Task: estimate the ML-r2SCAN result for SmAu4Si2 (space group #65).
Answer: plasma frequency 5.83 eV

Q: What does ML-r2SCAN give for the Zr6FeAl2–SiGe (001) interface?
A: The specific interfacial energy is -0.40 J m-2.